Predictions of a model fitted to DFT for known or invented materials

- Mo3TeS5 (space group #189): ML-DD-RSH-CAM with spin-orbit coupling predicted VBM–CBM gap 0.79 eV
- Ta2C(01-11)/cubic La2O3(110) stack: ML-r2SCAN+rVV10 with HSE06 band edges (remark: this method failed a lab check) electron Schottky barrier 1.11 eV
- Ca2TiB3(0001) surface (space group #164): ML-r2SCAN work function φ 3.59 eV
- I4/mmm In(101) on P63cm YInO3(10-10): ML-r2SCAN+rVV10 (remark: this method failed a lab check) W_sep 1.12 J/m2
- CdSi gate on amorphous SiO2: ML-r2SCAN (remark: a learned potential made the glass) work of separation with slabs frozen at the interface geometry 0.31 J/m2
- CuZnTiO4(010) surface (space group #20): an ML model of the study of adsorption in HSE06 (starting from r2SCAN's structures) OH adsorption energy (HSE06) 1.36 eV
- Zr3VTe8 (space group #12): ML-r2SCAN+rVV10 modulus of rigidity 15.7 GPa
- Ba2RuGe3(0001) surface (space group #189): ML-r2SCAN+rVV10 work function φ 2.17 eV
- amorphous Ge20Sb5S75: ML-r2SCAN+D3 (remark: a learned potential made the glass) predicted band gap excluding tail states 2.30 eV
- CaSi(BO3)2 (space group #148), P substitutional on Si (P_Si), optimal growth conditions for forming the defect: ML-r2SCAN with HSE06 band edges (remark: further charges may be stable) ΔH_f (E_F = E_VBM + E_g/2) 1.52 eV
- Ru(0001) on MoB2(01−12) (rhombohedral MoB2 structure): ML-r2SCAN+rVV10 (remark: this method failed a lab check) W_sep 4.29 J/m2
- β-(AlxGa1−x)2O3 (x = 0.75)/β-(AlxGa1−x)2O3 (x = 0.375) heterojunction, pseudomorphic on β-Al0.5In0.5GaO3(010): an ML model of a dielectric-dependent hybrid with spin–orbit coupling (remark: this method failed a lab check) barrier height for holes going from β-Al1.5Ga0.5O3 to β-Al0.75Ga1.25O3 -0.17 eV
- non-crystalline N50Si44O6 (ρ = 2.537 g/cm³): ML-r2SCAN+rVV10 (remark: a learned potential made the glass) Young modulus 198 GPa
- Sr3Ru gate on amorphous HfSiO4, with 2 interfacial O atoms per nm²: ML-r2SCAN (remark: a learned potential made the glass) work of separation with slabs frozen at the interface geometry 2.36 J/m2
- CrMnI5 (space group #2): ML-HSE06 predicted VBM–CBM gap 1.13 eV
- Al3Co gate on amorphous ZrO2: ML-r2SCAN (remark: a learned potential made the glass) work of separation with slabs frozen at the interface geometry 1.88 J/m2
- AgMg3Cu(PO4)3 (space group C2/c), (101) surface: ML-RPBE RPBE ΔE_ads(*H) -0.59 eV
- Pt8CuAg5Hg2(131) surface (space group #12): ML-RPBE OOH adsorption energy (RPBE) 3.93 eV
- Si1−xGex (x = 0.125)/Ge1−xSnx (x = 0.03125) heterojunction, pseudomorphic on GaAs0.625P0.375(110): ML-HSE06 with spin–orbit coupling (remark: this method failed a lab check) barrier height for electrons going from Si0.875Ge0.125 to Ge0.96875Sn0.03125 0.22 eV
- MgS1−xTex (x = 0.0625)/In0.75Al0.25As0.4375P0.5625 heterojunction, pseudomorphic on GaAs(110): ML-HSE06 with spin–orbit coupling (remark: this method failed a lab check) barrier height for holes going from MgS0.9375Te0.0625 to In0.75Al0.25As0.4375P0.5625 -1.68 eV
- NbRe(130) surface (space group #20): ML-PBEsol work function φ 4.18 eV
- Cr(110) on top of SnO2(101) (rutile structure): ML-r2SCAN+rVV10 with HSE06 band edges electron Schottky barrier -0.37 eV
- Ga4SiSb2Se (space group I-4): ML-r2SCAN clamped-ion permittivity ε_∞ computed with the r2SCAN functional 13.4
- V5In3(103) surface (space group #123): ML-r2SCAN surface formation energy 1.57 J/m2
- crystalline V3Hf gate on amorphous Al2O3, with 4.5 interfacial O atoms per nm²: ML-r2SCAN (remark: a learned potential made the glass; this method failed a lab check) metal gate effective work function 3.55 eV
- Pd(F) alloy at 500 K: ML-r2SCAN free energy of solute segregation to grain boundaries -0.73 eV
- Pt3In2Se2 (space group #166): ML-r2SCAN B_0 85 GPa
- β-Al0.5Ga1.5O3/β-Al0.5In0.5GaO3 on β-Ga2O3(001): an ML model of a dielectric-dependent hybrid with spin–orbit coupling (remark: this method failed a lab check) barrier height for electrons going from β-Al0.5Ga1.5O3 to β-Al0.5In0.5GaO3 -0.41 eV
- CdBiSbO5 (space group #2): ML-r2SCAN clamped-ion permittivity ε_∞ computed with the r2SCAN functional 4.61
- non-crystalline HfO2-TiO2 (molar ratio 80:20): ML-r2SCAN with HSE06's shift (remark: a learned potential made the glass; this method failed a lab check) predicted band gap energy by the Tauc method 4.32 eV
- Ni3Ge3V2O12 (space group #24): ML-r2SCAN+U (remark: without LO-TO splitting) ω_max(Γ) 789 cm-1
- GaAs/Zn0.5625Cd0.4375S0.9375Te0.0625 heterojunction, pseudomorphic on In0.3125Ga0.6875P(001): ML-HSE06 with spin–orbit coupling (remark: this method failed a lab check) barrier height for holes going from GaAs to Zn0.5625Cd0.4375S0.9375Te0.0625 1.16 eV